These calculated values have been blurred a little, so none is exact.

We consider I41md NbP(001) on R3m InSe(0001) (remark: this method failed a lab check: a barrier's change between two metals on one substrate), for which the approximate r²SCAN+rVV10 with HSE06 band edges Schottky barrier to the conduction band is about 0.14 eV.
At the approximate r²SCAN+rVV10 with HSE06 band edges level, the ΔEc (film relative to the substrate) for CdZnTe₂(100) (P-4m2) [zincblende (110)]/SnSe(100) (Pnma) is about 0.1 eV.
As for KNbO₃(010) (Amm2) on CdZnTe₂(100) (P-4m2) [zincblende (110)], the ideal work of separation with approximate r²SCAN+rVV10 comes out at about 0.04 J/m².
[approximate r2SCAN meta-GGA] The grain boundary segregation energy for the lowest-energy site for the Ir host with vanadium solute at T = 850 K is -0.23 eV.
In the approximate r2SCAN meta-GGA description of F on O's site next to F on O's site in cubic Sc2O3 (Ia-3), the pairing energy (> 0 is attractive) for F_O (q = -1) + F_O (q = 0) -> (F_O–F_O) (q = -1) is 0.66 eV.
Density functional theory with approximate r²SCAN+rVV10 puts the ideal work of separation for V(110) on top of rock salt-structured TiN(001) at 3.5 J/m².
For reference, the approximate dielectric-dependent hybrid + SOC ΔEc (second layer relative to the first layer) for β-In0.25Ga1.75O3/β-Al1.5In0.5O3 on β-Al1.5In0.5O3(001) is 0.78 eV.
The approximate r2SCAN meta-GGA number for the unrelaxed work of separation of crystalline Ta3Lu on amorphous Al2O3 with 7 O/nm² between them (remark: a learned potential made the glass) is about 2.96 J/m².
If you need the metastable (+2/+1) thermodynamic transition level below the conduction band edge for C_N–Mg_Al in AlN, approximate HSE06 hybrid DFT gives 4.30 eV.
Approximate r2SCAN meta-GGA segregation energy from bulk Si₀.₅Ge₀.₅ for the Si₀.₅Ge₀.₅/Si(001) heterojunction with P on an interfacial Ge or Si site (incorporated dose: 0.84x10^14 at/cm2) (remark: the alloy is an ordered stand-in): -0.1 eV.
The entry for Sn migration by the vacancy mechanism in Ga2O3 (C2/m, β-phase, on Ga's site, paired with a vacancy of Ga, charge -2) (remark: r2SCAN's barrier changed by -0.33 eV from the smaller supercell to the larger, so it may not be converged in the cell's size) records the approximate r2SCAN meta-GGA migration barrier ΔEm in all three dimensions (upper limit) as about 4.01 eV.
Method: approximate HSE06 hybrid DFT; property: pairing energy (> 0 is attractive) for neutral defects; structure: Li_Ga–Zn_Ga in monoclinic Ga₂O₃; value: 1.05 eV.
In the approximate r²SCAN+rVV10 with HSE06 band edges description of Mo0.5W0.5Se2 on WTe2 (remark: this method failed a lab check: barrier for holes), the ΔEv (bottom layer relative to the top layer) is about 1.14 eV.
For the pairing energy (> 0 is attractive) for neutral defects for a vacancy of O next to a vacancy of Sn in rutile SnO2 (P42/mnm) (remark: v_O–v_Sn can rearrange into a lower defect; v_Sn(0) can rearrange into a lower defect; the host may rearrange around v_Sn(0); v_Sn can rearrange into a lower defect), the approximate HSE06 hybrid DFT value is about 3.88 eV.
